# ML estimates for known or invented materials

When amorphous Be0.8Ti0.2O1.2 on GaN is calculated with ML-r2SCAN with hybrid band edges (remark: a learned potential made the glass; this method failed a lab check), the conduction band lineup (insulator measured from the semiconductor) is 1.57 eV.
We ran ML-r2SCAN with hybrid band edges on an InAlAs2 channel with an a-Ta2O5 dielectric (remark: a learned potential made the glass; this method failed a lab check) and found that its conduction band lineup (insulator measured from the semiconductor) is 0.92 eV.